Ta8Ag3Pd21Au32 [P2_1/m]
functional: ML-r2SCAN
largest principal value of ω_p: 3.40 eV

Ba3SrPb4F24 [R-3]
functional: ML-r2SCAN
Pugh ratio (K/G): 1.98

SnMoSeS3 [P-6m2]
functional: ML-r²SCAN+rVV10 and r²SCAN
maximum shear piezoelectric coefficient d: 2.44 pC/N

YCuAs2 [P4/nmm]
functional: ML-r2SCAN
optical dielectric constant (imaginary part, 633 nm): 11.6

Y3Pd2 [P4/mbm]
functional: ML-r2SCAN
optical reflectivity R at 450 nm: 44.8 %

W3Ni3SiP2 [P-62m]
functional: ML-r2SCAN
ε_2^inter(0.5 eV): 66

TiAl(101)/RuO2(110) (rutile structure) interface
functional: ML-r²SCAN+rVV10
remark: this method failed a lab check
equilibrium contact angle: 9 degrees

LaFeBS [P4/nmm]
functional: ML-r2SCAN
avg. Im ε_inter for λ from 800 to 2500 nm: 19.3

ZrMnGa5 [P4/mmm]
functional: ML-r2SCAN
negative ratio of transverse to axial strain: 0.268

Li2CdSiSeTe3 [Cm], neutral Te vacancy, Te-rich regime
functional: ML-r2SCAN
unrelaxed formation energy E_f: 3.23 eV

Sc4AsTi3 [Pm-3m]
functional: ML-r²SCAN+rVV10
optical reflectivity R at 650 nm: 50.0 %

LiCeCl5 [C2/c]
functional: ML-r²SCAN+SOC
valence-band spin-splitting energy: 0.00 meV